Values estimated by a neural network (not simulated directly)

With ML-HSE06 + spin-orbit coupling, we obtain for the interface of In₀.₅Ga₀.₅As with In₀.₅Al₀.₄₃₇₅Ga₀.₀₆₂₅As₀.₈₇₅Sb₀.₁₂₅ grown on InP(001) (remark: this method failed a lab check) a ΔE_v (In₀.₅Ga₀.₅As relative to In₀.₅Al₀.₄₃₇₅Ga₀.₀₆₂₅As₀.₈₇₅Sb₀.₁₂₅) of 0.04 eV.
With ML-HSE06 hybrid DFT, we obtain for amorphous silicon scandium oxynitride (Sc/(Si+Sc) = 0.07, N/(N+O) = 0.32) (remark: a learned potential made the glass) an estimated electronic gap counting tail states of 4.36 eV.